# Values estimated by a neural network for materials that may not exist

Compound; Symmetry; Theory; Predicted band gap [eV]
orthorhombic Si3 V4; Pnma; ML-r2SCAN meta-GGA; 0.00
La4SiAs2S; P2/m; ML-BEEF-vdW; 0.00